Machine-learning estimates, not calculations

According to estimated r²SCAN+rVV10, a film of CrB-type TaB (010) on cubic SrTiO₃ (110) (remark: this method failed a lab check: work of separation) has a work of separation of 2.85 J/m².
At the estimated r²SCAN+rVV10 level, I-4 Zr3Te(110) on F-43m TiCoSb(110) (remark: this method failed a lab check: work of separation) shows a work of separation of 3.6 J/m².
According to estimated r²SCAN+rVV10, La (111) deposited on NiGe (111) (MnP structure) (remark: this method has passed no lab check, and failed one on pairs that react) has a work of separation of 2.7 J/m².
At the estimated r²SCAN+rVV10 level, a film of tetragonal NbP (103) on hexagonal Co (0001) shows a work of separation of 3.66 J/m².
At the estimated r²SCAN+rVV10 level, a film of cubic MgPd (111) on hexagonal WSe₂ (0001) (remark: this method failed a lab check: work of separation) shows a work of separation of 0.88 J/m².
According to estimated r²SCAN+rVV10, Hf(0001) on Bi2O3(−101) (bismite structure) (remark: this method failed a lab check: a work of adhesion's change between two substrates) has a work of separation of 3.01 J/m².
According to estimated r²SCAN+rVV10, a film of hexagonal PtSn (101̄0) on tetragonal BaTe₂ (112) (remark: this method failed a lab check: work of separation) has a work of separation of 0.91 J/m².
At the estimated r²SCAN+rVV10 level, a film of tetragonal MoSi₂ (110) on InSe (0001) [P6̄m2] (remark: this method failed a lab check: work of separation) shows a work of separation of 0.62 J/m².